Surrogate-model predictions (not calculations):

With ML-HSE06, we obtain for Ga3AuO6 (space group #10) a predicted bandgap energy of 2.99 eV.

Calculations on P63/mmc Li3As(0001) on F-43m InP(111)A, fit 2 with ML-r2SCAN+rVV10 with HSE06 band edges yield a barrier height for holes going from Li3As to InP of 0.44 eV.

Calculations on an IrO2(110)/In2O3(110) stack with ML-r2SCAN+rVV10 with HSE06 band edges (remark: this method failed a lab check) yield a Schottky barrier Φ_n of 0.20 eV.

With ML-r2SCAN+rVV10, we obtain for Rb2CuAsBr6 (space group Cm) a ΔE_f of -1.07 eV per atom.

With ML-r²SCAN, we obtain for an amorphous SiO2–HfO2 dielectric stack incorporating a layer of Ga–Th–O with cation fractions of 50% Ga and 50% Th (remark: a learned potential made the glass; this method failed a lab check; the HfO2 is largely crystalline) a ΔV_T of -0.144 V.

Calculations on Hf4CoIr3 (space group #143) with ML-r²SCAN yield a predicted bandgap energy of 0.00 eV.

Calculations on the (10-12) CaZn2N2 surface (space group #164) (from the bulk band edges) with ML-r²SCAN yield an ionization potential of 3.48 eV.

Calculations on an YSn3 contact on 3C-SiC(001) with ML-r²SCAN yield a γ_int of 1.56 J/m².

With ML-r²SCAN, we obtain for LaFe4Si2 (space group #140) a K_0 of 116 GPa.

Calculations on the β-AlGaO3/β-AlIn0.25Ga0.75O3 heterojunction, pseudomorphic on β-Ga2O3(−201) with an ML model of a dielectric-dependent hybrid+SOC (remark: this method failed a lab check) yield a barrier height for electrons going from β-AlGaO3 to β-AlIn0.25Ga0.75O3 of -0.18 eV.

With ML-r²SCAN, we obtain for the (130) BaZn4Pd2 surface (space group #65) a work function of 3.27 eV.

With ML-r²SCAN, we obtain for the (130) Zr3Ti3Se2O2 surface (space group #63) a surface formation energy of 1.22 J/m².

Calculations on MgB2C2 (space group #58) with ML-r²SCAN yield a m_h* of 0.62 mₑ.

With ML-r²SCAN, we obtain for PtPd5 (space group Cmmm) a plasma frequency ω_p of 6.36 eV.

Calculations on the (011) NaFeP2O6F2 surface (space group #14) with ML-r2SCAN+U yield an ionization potential of 7.45 eV.

With ML-r²SCAN, we obtain for a neutral vacancy on the O sublattice (V(O)) in Ho6TePb7O25 (space group #15) (in the oxygen-rich limit) a defect formation energy of 1.43 eV.